Neural-network predictions for possibly hypothetical materials.

ML-r²SCAN+rVV10 with HSE06 band edges run on beryllium oxide (10−10) (wurtzite structure)–scandium(0001) interface finished: n-SBH = 4.25 eV
ML-r2SCAN run on Y3ZrSn2 (P-3) finished: ρ(300 K) = 110 μΩ cm